Crystal	Space group	Functional	ε∞ (HSE06)
TiY2O5	Pnma, orthorhombic	ML-HSE06, on the structure from r²SCAN+rVV10	3.9